Task: estimate the ML-r²SCAN result for Sb3CoS6 (R-3, rhombohedral) (remark: without LO-TO splitting).
Answer: ω_max(Γ) 347 cm⁻¹

Q: What does ML-r²SCAN give for Na5Al10Nb3V2N20 (P21, monoclinic) (remark: without LO-TO splitting)?
A: The ω_max(Γ) is 949 cm⁻¹.

Q: What does ML-r2SCAN+rVV10 give for Se2S (P1, triclinic) (remark: without LO-TO splitting)?
A: The ω_max(Γ) is 365 cm⁻¹.

Task: estimate the ML-r²SCAN result for Li3Cr2CoSe4O2 (P-1, triclinic) (remark: without LO-TO splitting).
Answer: ω_max(Γ) 575 cm⁻¹

Q: What does ML-r²SCAN give for Sr5LaAlHf3Ti2O18 (P3) (remark: without LO-TO splitting)?
A: The ω_max(Γ) is 830 cm⁻¹.

Task: estimate the ML-r2SCANh result for ZnSiAs2 (I-42d, tetragonal) (remark: without LO-TO splitting).
Answer: ω_max(Γ) 408 cm⁻¹

Q: What does ML-r²SCAN give for Cu2TiF8 (I222, orthorhombic) (remark: without LO-TO splitting)?
A: The ω_max(Γ) is 660 cm⁻¹.

Task: estimate the ML-r2SCAN+rVV10 result for Si2P4S13 (P-1, triclinic) (remark: without LO-TO splitting).
Answer: ω_max(Γ) 677 cm⁻¹